Machine-learning estimates, not calculations

Fd-3m La2Sn2O7(100) on P4/nmm SnO(001) by surrogate r2SCAN+rVV10 -> ideal work of separation (W_sep) 0.63 J m-2